According to ML-HSE06+SOC, GaAs0.3125Sb0.6875/In0.125Al0.375Ga0.5As on InP(110) (remark: this method failed a lab check) has a ΔE_v (first layer relative to the second layer) of 0.71 eV.

At the ML-HSE06+SOC level, the InAlAs (In content 62.5%)/ZnSeTe (Te content 87.5%) heterojunction, coherently strained to (001)-oriented InP (remark: this method failed a lab check) shows a ΔE_v (first layer relative to the second layer) of -0.16 eV.

According to ML-HSE06+SOC, the ZnCdSe (Zn content 12.5%)/ZnSeTe (Te content 62.5%) heterojunction, coherently strained to (001)-oriented InP (remark: this method failed a lab check) has a ΔE_v (first layer relative to the second layer) of -0.59 eV.

According to ML-HSE06+SOC, the ZnCdSe (Zn content 31.25%)/InP heterojunction, coherently strained to (001)-oriented GaAs (remark: this method failed a lab check) has a ΔE_v (first layer relative to the second layer) of -0.33 eV.

At the ML-HSE06+SOC level, the Al0.875Ga0.125As0.75P0.25/InGaP (In content 68.75%) heterojunction, coherently strained to (110)-oriented GaAs (remark: this method failed a lab check) shows a ΔE_v (first layer relative to the second layer) of -0.20 eV.

At the ML-HSE06+SOC level, the InAlP (In content 75%)/GaAsSb (Sb content 93.75%) heterojunction, coherently strained to (001)-oriented InAs0.875P0.125 (remark: this method failed a lab check) shows a ΔE_v (first layer relative to the second layer) of -0.91 eV.

At the ML-HSE06+SOC level, the InGaAs (In content 12.5%)/GaAsSb (Sb content 56.25%) heterojunction, coherently strained to (001)-oriented GaAs0.1875P0.8125 (remark: this method failed a lab check) shows a ΔE_v (first layer relative to the second layer) of -0.71 eV.

According to ML-HSE06+SOC, the GaAsSb (Sb content 25%)/InAlP (In content 87.5%) heterojunction, coherently strained to (001)-oriented GaP (remark: this method failed a lab check) has a ΔE_v (first layer relative to the second layer) of 0.84 eV.